Q: What does ML-r²SCAN with HSE06's shift give for a-Se₄₀Ge₃₅Te₂₅ (remark: a learned potential made the glass; this method failed a lab check)?
A: The predicted optical band gap (Tauc) is 0.91 eV.

Task: estimate the ML-r²SCAN with HSE06's shift result for a-Al₂O₃-B₂O₃-SiO₂ (molar ratio 65.7:24.8:9.5) (remark: a learned potential made the glass; this method failed a lab check).
Answer: predicted optical band gap (Tauc) 6.18 eV

Q: What does ML-r²SCAN with HSE06's shift give for a-Al₂O₃-ZrO₂-Nb₂O₅ (molar ratio 43.2:40:16.8) (remark: a learned potential made the glass; this method failed a lab check)?
A: The predicted optical band gap (Tauc) is 4.48 eV.

Q: What does ML-r²SCAN with HSE06's shift give for a-Al₂O₃-SiO₂-B₂O₃ (molar ratio 41.9:38.7:19.4) (remark: a learned potential made the glass; this method failed a lab check)?
A: The predicted optical band gap (Tauc) is 6.46 eV.

Task: estimate the ML-r²SCAN with HSE06's shift result for a-S₄₃Ge₃₁Se₂₆ (remark: a learned potential made the glass; this method failed a lab check).
Answer: predicted optical band gap (Tauc) 2.00 eV

Q: What does ML-r²SCAN with HSE06's shift give for amorphous Si50Ba29Al11La10 oxynitride with 17% N (remark: a learned potential made the glass; this method failed a lab check)?
A: The predicted optical band gap (Tauc) is 4.95 eV.

Q: What does ML-r²SCAN with HSE06's shift give for a-Al₂O₃-WO₃ (molar ratio 72.4:27.6) (remark: a learned potential made the glass; this method failed a lab check)?
A: The predicted optical band gap (Tauc) is 4.36 eV.

Task: estimate the ML-r²SCAN with HSE06's shift result for amorphous Al48Hf41La11 oxide (remark: a learned potential made the glass; this method failed a lab check).
Answer: predicted optical band gap (Tauc) 5.82 eV

Task: estimate the ML-r²SCAN with HSE06's shift result for amorphous B43Si30W27 oxide (remark: a learned potential made the glass; this method failed a lab check).
Answer: predicted optical band gap (Tauc) 4.60 eV

Task: estimate the ML-r²SCAN with HSE06's shift result for amorphous Zr42Si52Te6 (remark: a learned potential made the glass; this method failed a lab check).
Answer: predicted optical band gap (Tauc) 2.51 eV

Q: What does ML-r²SCAN with HSE06's shift give for amorphous As30Ge6Se64 (remark: a learned potential made the glass; this method failed a lab check)?
A: The predicted optical band gap (Tauc) is 1.64 eV.

Q: What does ML-r²SCAN with HSE06's shift give for amorphous Al51K30Ca19 oxide (remark: a learned potential made the glass; this method failed a lab check)?
A: The predicted optical band gap (Tauc) is 4.84 eV.

Q: What does ML-r²SCAN with HSE06's shift give for amorphous La57Ti23Ge20 oxide (remark: a learned potential made the glass; this method failed a lab check)?
A: The predicted optical band gap (Tauc) is 4.78 eV.

Task: estimate the ML-r²SCAN with HSE06's shift result for a-As₅₉Te₃₀Ni₁₁ (remark: a learned potential made the glass; this method failed a lab check).
Answer: predicted optical band gap (Tauc) 0.78 eV

Task: estimate the ML-r²SCAN with HSE06's shift result for a-Te₅₃La₂₅Si₂₂ (remark: a learned potential made the glass; this method failed a lab check).
Answer: predicted optical band gap (Tauc) 1.60 eV

Q: What does ML-r²SCAN with HSE06's shift give for a-ZnO-WO₃-GeO₂-Al₂O₃ (molar ratio 46.9:26:22.9:4.2) (remark: a learned potential made the glass; this method failed a lab check)?
A: The predicted optical band gap (Tauc) is 4.22 eV.

Q: What does ML-r²SCAN with HSE06's shift give for a-Al₀.₆La₀.₂₉Hf₀.₀₇Y₀.₀₄O₀.₇₇N₀.₅₁ (remark: a learned potential made the glass; this method failed a lab check)?
A: The predicted optical band gap (Tauc) is 3.92 eV.

Task: estimate the ML-r²SCAN with HSE06's shift result for a-Te₅₂Mg₃₁Ge₁₄Se₃ (remark: a learned potential made the glass; this method failed a lab check).
Answer: predicted optical band gap (Tauc) 1.38 eV

Task: estimate the ML-r²SCAN with HSE06's shift result for a-Se₆₁Ge₂₈P₁₁ (remark: a learned potential made the glass; this method failed a lab check).
Answer: predicted optical band gap (Tauc) 1.49 eV

Q: What does ML-r²SCAN with HSE06's shift give for amorphous P68Si20Y12 oxide (remark: a learned potential made the glass; this method failed a lab check)?
A: The predicted optical band gap (Tauc) is 7.22 eV.

Q: What does ML-r²SCAN with HSE06's shift give for amorphous In46Si43Zn11 oxide (remark: a learned potential made the glass; this method failed a lab check)?
A: The predicted optical band gap (Tauc) is 3.37 eV.

Q: What does ML-r²SCAN with HSE06's shift give for a-Sc₂O₃-Y₂O₃-B₂O₃ (18 mol% Y₂O₃ and 13 mol% B₂O₃, balance Sc₂O₃) (remark: a learned potential made the glass; this method failed a lab check)?
A: The predicted optical band gap (Tauc) is 5.50 eV.

Q: What does ML-r²SCAN with HSE06's shift give for a-Ba₀.₄₁Zr₀.₃₂La₀.₁₇Mg₀.₁O₀.₇N₀.₄₇ (remark: a learned potential made the glass; this method failed a lab check)?
A: The predicted optical band gap (Tauc) is 2.93 eV.

Q: What does ML-r²SCAN with HSE06's shift give for amorphous Sb45Se36Te19 (remark: a learned potential made the glass; this method failed a lab check)?
A: The predicted optical band gap (Tauc) is 0.89 eV.